{"compound": "Ag2ZnSnS4", "space_group": "I-4", "system": "neutral Ag vacancy, Ag-rich", "method": "ML-r²SCAN+rVV10", "defect formation energy [eV]": 1.00}
{"compound": "Mn1 Nb3 Te6", "space_group": "P6₃22", "system": "neutral Nb vacancy (V(Nb)), at the Nb-rich extreme", "method": "ML-DFT-r2SCAN", "defect formation energy [eV]": 2.47}
{"compound": "Cd1 Se5 Zn4", "space_group": "I4̄m2", "system": "neutral Cd vacancy (V(Cd)), at the Cd-rich extreme", "method": "ML-r²SCAN+rVV10", "defect formation energy [eV]": 3.41}
{"compound": "Rh4 Ru1 Ta5", "space_group": "P4/mmm", "system": "neutral Ru vacancy (V(Ru)), at the Ru-rich extreme", "method": "ML-DFT-r2SCAN", "defect formation energy [eV]": 2.48}